These notes report only estimates from a machine-learned model of what the named methods would give, not calculations or measurements. Some random noise has been added.

The short answer is that the surrogate r2SCAN dopant segregation energy (positive if the dopant prefers the semiconductor interior to every interface site) for a single Zn interstitial at the buried interface of La (fcc)-covered Si(110) (remark: an idealized interface) is -2.3 eV.
For the segregation energy per atom (most stable interface position minus a position inside the semiconductor) of interstitial Ta placed at the Os (hcp)-on-Ge(111) interface (remark: an idealized interface), surrogate r2SCAN yields -2.79 eV.
For Gd3Si5 on Si(110) with Sb on a host lattice site at the interface (remark: an idealized interface), the segregation energy (energy change on moving the dopant from inside the semiconductor to its most stable interface site) expected from surrogate r2SCAN is about -1.18 eV.
For reference, the surrogate r2SCAN interface segregation energy for the Nb_i defect at the interface of PdSi on Si(110) (remark: an idealized interface) is -1.7 eV.
This section concerns HfN on Ge(110) with Mg at a site normally held by Ge at the interface (remark: an idealized interface), whose segregation energy per dopant atom in surrogate r2SCAN is -0.7 eV.
Note that the surrogate r2SCAN bulk-to-interface segregation energy for the Cu interstitial at the interface of Si(001) with an overlayer of BaGe (remark: an idealized interface) is -1.15 eV.
For interstitial Zn at the interface between IrSn (relaxed from COD 1522618) and Si(001) (remark: an idealized interface), the interfacial segregation energy expected from surrogate r2SCAN is about -2.03 eV.
Here the segregation energy (dopant energy at the best interface site minus that inside the semiconductor) for the Mg_Si substitutional defect placed at the amorphous TiO2-on-Si(001) interface (remark: an idealized interface; a learned potential made the glass) is given by surrogate r2SCAN as -3.0 eV.
Q: What is the surrogate r2SCAN segregation energy (minimum dopant energy over interface sites minus its energy within the semiconductor) for Ga on the Si sublattice at an interface site in the FeCo2Si/Si(110) stack (remark: an idealized interface)? A: about -0.68 eV.
We report the surrogate r2SCAN segregation energy (negative when the best interface site is more stable than a site inside the semiconductor) for one C atom in an interstitial position at the Si(110) face beneath a layer of NiSi2 (remark: an idealized interface) as -1.9 eV.
[surrogate r2SCAN] The dopant segregation energy for the RhO2 (relaxed from COD 1538934)/Ge(111) interface with a single Zn interstitial (remark: an idealized interface) is about -3.12 eV.
The surrogate r2SCAN functional places the segregation energy (final minus initial energy as the dopant leaves the semiconductor interior for the best interface site) for a single vanadium interstitial at the boundary between SiGe(001) and a film of Bi (remark: an idealized interface) at -0.6 eV.
For substitutional Mg at the boundary between SiGe3(001) and a film of amorphous Y0.9Hf0.1O1.55 (remark: an idealized interface; a learned potential made the glass), the energy of segregation (dopant at the optimal interface site minus dopant in the semiconductor) expected from surrogate r2SCAN is -1.64 eV.
We consider Se substituting for Si placed at the ScGe-on-Si(110) interface (remark: an idealized interface), for which the surrogate r2SCAN interface segregation energy (lowest-energy interface site minus semiconductor bulk site) is -2.9 eV.
Method: surrogate r2SCAN; property: segregation energy (best interface site versus semiconductor bulk, negative values favour pile-up); structure: substitutional N on the Si site at an interface site in the Pd5B2/Si(111) stack (remark: an idealized interface); value: -2.01 eV.
Question: For interstitial vanadium located at the Si(110)/Y boundary (remark: an idealized interface), what is the interface segregation energy (referenced to the dopant inside the semiconductor, negative if the best interface site attracts it) in surrogate r2SCAN? Answer: -2.9 eV.
